Surrogate-model predictions

Q: What does estimated HSE06 give for a complex of an In_Zr substitution and substitutional Ti on the Zr sublattice in monoclinic ZrO2?
A: The binding energy of the complex formed via In_Zr(-1) + Ti_Zr(0) → In_Zr–Ti_Zr(-1) is 0.14 eV.

Task: estimate the estimated HSE06 result for the Sn_Al-V_O complex in α-Al2O3.
Answer: binding energy (positive if they attract) (between neutral defects) 2.37 eV

Q: What does estimated HSE06 give for the Zn_Ge-K_i pair in rutile GeO2?
A: The binding energy (positive if they attract) (Zn_Ge(0) + K_i(+1) → Zn_Ge–K_i(+1)) is 0.53 eV.

Task: estimate the ML-HSE06 result for one N atom in place of a host As atom with F on the As sublattice as its nearest neighbour in zinc-blende GaAs (F-43m).
Answer: binding energy for all-neutral constituents 0.5 eV

Task: estimate the ML-HSE06 result for interstitial C next to the N_F substitutional defect in fluorite CaF2.
Answer: charge-neutral pair binding energy 4.95 eV

Task: estimate the estimated HSE06 result for Re_C + V_C complex in the -2 charge state in SiC (F-43m) (3C).
Answer: kinetic barrier to long-range diffusion 4.28 eV

Task: estimate the estimated HSE06 result for P(i)^+1 in germanium.
Answer: migration barrier 0.5 eV

Q: What does ML-estimated HSE06 give for a Lu atom occupying a Hf site paired with a Sn_Hf substitution in monoclinic HfO2?
A: The binding energy for all-neutral constituents is 0.15 eV.

Task: estimate the ML-predicted HSE06 result for Fe on Hf's site next to interstitial O in Hf0.5Zr0.5O2 in hafnia's polar orthorhombic form, with Hf and Zr in alternate (001) planes.
Answer: binding energy of the pair in charge state -1 0.32 eV

Task: estimate the estimated HSE06 result for an extra, interstitial Cu atom next to an extra, interstitial Li atom in diamond cubic Si (remark: shallow levels aren't counted).
Answer: transition level above valence band (+2/+1) 0.6 eV

Q: What does estimated HSE06 give for the vanadium interstitial adjacent to zinc substituting for gallium in β-Ga2O3 (#12)?
A: The binding energy (Zn_{Ga}′ + vanadium_{i}^• -> (Zn_{Ga}-vanadium_{i})^×, > 0 is attractive) is 0.73 eV.

Q: What does estimated HSE06 give for Ba on Y's site next to Zn on Y's site in C-type Y2O3 (remark: shallow levels aren't counted)?
A: The energy of the 0/-1 transition above the valence band top is 1.32 eV.

Task: estimate the estimated HSE06 result for the nearest-neighbour configuration of Zn on the Mg sublattice and the Ba-on-Mg substitution in MgO (Fm-3m) (remark: shallow levels aren't counted).
Answer: ε(+1/0) − E_V 1.07 eV

Task: estimate the estimated HSE06 result for one O atom in an interstitial position paired with an interstitial Li atom at nearest-neighbour distance in zinc-blende SiGe (an ordered alloy).
Answer: binding energy (positive if they attract) (Li_i(+1) + O_i(0) → Li_i–O_i(+1)) 0.35 eV

Q: What does surrogate r2SCAN give for Fe in interstitial configuration in the +1 charge state in orthorhombic Si2N2O?
A: The kinetic barrier to long-range diffusion is 0.48 eV.

Q: What does ML-estimated HSE06 give for Ru on interstitial sites [+1] in BN (P63/mmc) (hexagonal)?
A: The diffusion barrier is 0.5 eV.